Machine-learning estimates, not calculations

c-elemental silicon, complex of an In substitutional and an interstitial vanadium atom by ML-estimated HSE06 hybrid DFT → complex binding energy (Fermi energy at the valence band edge, > 0 is attractive) 0.98 eV
monoclinic HfO2 in P21/c, Li_Hf-Y_Hf complex by estimated HSE06 → binding energy with pair and constituents neutral 1.2 eV